Estimates only: a machine-learned model predicted what each named method would give, and no value below is a calculation or measurement. Some random noise has been added.

If ML-r2SCAN is used for TiSi on SiGe(110) with substitutional N on the Si site at the interface (remark: an idealized interface), the resulting segregation energy (final minus initial energy as the dopant leaves the semiconductor interior for the best interface site) is about -3.2 eV.
The ML-r2SCAN+rVV10 result for the relaxed separation energy per unit area of the Mo(110)-on-ScB2(10-11) interface carrying N at an areal density of 11.9 nm^-2 (remark: this method has passed no lab check, and failed one on pairs that react) is 3.96 J/m^2.
At the ML-HSE06 level, the capture energy (drop in energy on adding one neutral interstitial to the neutral cluster) for the N interstitial bound to a complex of one vacancy and four In on adjoining lattice sites in α-germanium is about 3.8 eV.
What does ML-HSE06 give for the cluster binding energy (isolated neutral vacancy and dopants minus the neutral cluster) of a vacancy with one S and one Mg on neighbouring lattice sites in silicon-I? 5.5 eV.
For the relaxed separation energy per unit area for Co(0001)/Al-terminated Ti2AlC(0001) with 4.1 atoms/nm² of B between film and substrate (remark: not checked against measurements), the ML-r2SCAN value is about 4.33 J/m^2.
Q: What is the ML-HSE06 binding energy (positive if they attract) (between neutral defects) for Al on Ge's site next to Pt on Ge's site in diamond-cubic Ge (Fd-3m)? A: about -0.2 eV.
ML-r2SCAN+rVV10 relaxed work of separation (impurity left on the energetically preferred surface) for a layer of Hf(0001) on a substrate of Hf-terminated HfB2(0001) with Mn at an areal density of 8.4 nm^-2 sandwiched between them (remark: this method has passed no lab check, and failed one on pairs that react): about 4.3 J/m^2.
ML-r2SCAN predicts the segregation energy for one Bi atom in place of a host Ge atom where Er5Si3 (Mn5Si3 type) meets Ge(111) (remark: an idealized interface) to be about -2.1 eV.
ML-HSE06 binding energy Eb (> 0 is attractive) for neutral defects for Be incorporated on the Mg sublattice next to Ni at an interstitial site (Be(Mg)–Ni(i)) in cubic magnesia (Fm-3m, no. 225): 2.8 eV.
The pair binding energy for neutral pair from neutral constituents (positive = bound) that ML-HSE06 assigns to a pair made of substitutional Ni and interstitial O in germanium is 0.66 eV.
For an interstitial Al atom in the interfacial region of Er (hcp)/Si(110) (remark: an idealized interface), we find the ML-r2SCAN segregation energy (minimum dopant energy over interface sites minus its energy within the semiconductor) to be about -2.9 eV.
Checked the ML-HSE06 neutral-interstitial binding energy for the complex formed when the H interstitial joins the dopant-decorated vacancy Se2V in diamond-cubic germanium (Fd-3m) and got 2.21 eV.
Within the ML-HSE06 approximation, the binding energy of the complex (neutral defects, energy released on pairing) for W incorporated on the Ti sublattice adjacent to Br incorporated on the O sublattice in rutile (TiO2) takes the value about 1.7 eV.
With the ML-HSE06 functional, the interstitial trapping energy (energy before capture minus energy after, neutral charge states throughout) for the P4V cluster in germanium with the W_i defect attached works out to 3.2 eV.
For the TiAl(101)/ZrO2-terminated BaZrO3(001) interface after the addition of S at a coverage of 1.00 ML (remark: this method failed a lab check: a work of adhesion's change between two substrates), the relaxed work of adhesion at the ML-r2SCAN+rVV10 level of theory is about 0.4 J/m^2.
The ML-HSE06 functional places the stepwise interstitial binding energy for a vacancy with two Mg on neighbouring lattice sites in α-germanium with an interstitial Ta atom attached (remark: all defects neutral) at 1.65 eV.
